an ML model of a dielectric-dependent hybrid with spin–orbit coupling predicts that the LaLuO3/AgTaO3 heterojunction, (001) orientation, at the in-plane lattice constant of LaGaO3 (remark: this method failed a lab check) has a conduction band offset E_c(AgTaO3) − E_c(LaLuO3) of -3.20 eV.